Machine-learning estimates, not calculations

With ML-estimated r2SCAN+rVV10, we obtain for HfSi (001) grown on Ni5Ge3 (100) a work of separation of 3.74 J/m².
Calculations on Bi2Ru2O7 (100) grown on HfSi (210) with ML-estimated r2SCAN+rVV10 yield a work of separation of 2.34 J/m².
Calculations on Tb2O2Te (101) grown on TlInS2 (0001) with ML-estimated r2SCAN+rVV10 yield a work of separation of 0.63 J/m².
With ML-estimated r2SCAN+rVV10, we obtain for α-W (100) grown on RbLaS2 (10-11) (remark: this method failed a lab check: work of separation) a work of separation of 1.28 J/m².